Estimates for ideal, clean interfaces

At the surrogate r²SCAN+rVV10 level, Hf3Si2(100) on a Ta3N5(001) substrate (remark: this method failed a lab check: work of separation) shows an ideal work of separation of 3 J m⁻².
According to surrogate r²SCAN+rVV10, P-31m Ta2N(10-10) on Pm-3m MgPd(110) has an ideal work of separation of 2.8 J m⁻².
At the surrogate r²SCAN+rVV10 level, P42/mnm TaO2(101) on I4/m Hf5Te4(110) shows an ideal work of separation of 1.3 J m⁻².
According to surrogate r²SCAN+rVV10, LiPd(10-11) on a TiRe(110) substrate has an ideal work of separation of 3.3 J m⁻².
At the surrogate r²SCAN+rVV10 level, P63/mmc Ti2AlC(0001) on I4/mcm Zr2Ni(211) shows an ideal work of separation of 3.9 J m⁻².
At the surrogate r²SCAN+rVV10 level, Cu2GeSe3(010) on an AgInTe2(001) substrate shows an ideal work of separation of 0.5 J m⁻².
According to surrogate r²SCAN+rVV10, P-6m2 WC(10-10) on Cmcm YSi(010) has an ideal work of separation of 3 J m⁻².
At the surrogate r²SCAN+rVV10 level, ScPt(110) on a Co2Si(101) substrate shows an ideal work of separation of 3.6 J m⁻².
At the surrogate r²SCAN+rVV10 level, PtIn2(111) on a BaAl2O4(0001) substrate (remark: this method failed a lab check: work of separation) shows an ideal work of separation of 1.1 J m⁻².
At the surrogate r²SCAN+rVV10 level, SrH2(100) on a RbDyO2(10-14) substrate shows an ideal work of separation of 0.8 J m⁻².
At the surrogate r²SCAN+rVV10 level, Ag2BaSnS4(001) on a ScNbO4(010) substrate shows an ideal work of separation of 0.6 J m⁻².
According to surrogate r²SCAN+rVV10, Ag(001)/TaC(110) (remark: this method has passed no lab check, and failed one on pairs that react) has an ideal work of separation of 2.5 J m⁻².
According to surrogate r²SCAN+rVV10, F-43m NiMnSb(100) on I41/amd WB(001) has an ideal work of separation of 3.4 J m⁻².
According to surrogate r²SCAN+rVV10, SmRh(100) on a Si(100) substrate (remark: this method failed a lab check: work of separation) has an ideal work of separation of 3.9 J m⁻².
At the surrogate r²SCAN+rVV10 level, LaCd(100) on a Sr3As4(110) substrate (remark: this method failed a lab check: work of separation) shows an ideal work of separation of 2.2 J m⁻².
According to surrogate r²SCAN+rVV10, MoC(10-10) on a Pr2O2Se(01-11) substrate (remark: this method failed a lab check: work of separation) has an ideal work of separation of 1.4 J m⁻².
According to surrogate r²SCAN+rVV10, Re(10-10) on a Fe3Si(111) substrate has an ideal work of separation of 4.9 J m⁻².
According to surrogate r²SCAN+rVV10, TiGa3(101) on a Pd2Si(11-21) substrate has an ideal work of separation of 3 J m⁻².
According to surrogate r²SCAN+rVV10, I41/amd Sn(110) on I-42d MgSiAs2(100) (remark: this method failed a lab check: work of separation) has an ideal work of separation of 1 J m⁻².
According to surrogate r²SCAN+rVV10, NdSe(100) on a PbS(100) substrate (remark: this method failed a lab check: work of separation) has an ideal work of separation of 1.1 J m⁻².
At the surrogate r²SCAN+rVV10 level, AlSb(111)A on a TlSbTe2(0001) substrate shows an ideal work of separation of 0.6 J m⁻².
According to surrogate r²SCAN+rVV10, CaF2(110) on a CuAlSe2(110) substrate has an ideal work of separation of 0.9 J m⁻².
According to surrogate r²SCAN+rVV10, Ca(111)/Si-terminated RuSi(111) (remark: this method has passed no lab check, and failed one on pairs that react) has an ideal work of separation of 2.8 J m⁻².
At the surrogate r²SCAN+rVV10 level, ScNiBi(110) on a Ba2PbO4(001) substrate shows an ideal work of separation of 2 J m⁻².